Q: What does ML-DFT-PBEsol give for monoclinic Y2InGe (space group P21/m)?
A: The electron-phonon resistivity at 300 K is 40.8 μΩ·cm.

Q: What does ML-r2SCAN+rVV10 give for monoclinic Tl3PaSn2S6 (space group P21)?
A: The valence-band hole effective mass is 1.10 mₑ.